These calculated values have been blurred a little, so none is exact

* tetragonal rutile tin dioxide, oxygen–tin divacancy (VO–VSn): approximate DFT-HSE06 (remark: the host may rearrange around v_O–v_Sn(+1); v_O–v_Sn can rearrange into a lower defect) charge-state transition level (−/+) referenced to the VBM 1.71 eV
* HfO2 (Pca21), N on O's site next to N on O's site: approximate DFT-HSE06 E$_{bind}$ (isolated defects minus complex) for N$_\text{O}^{•}$ + N$_\text{O}^{•}$ ⇌ (N$_\text{O}$–N$_\text{O}$)$^{••}$ 2.71 eV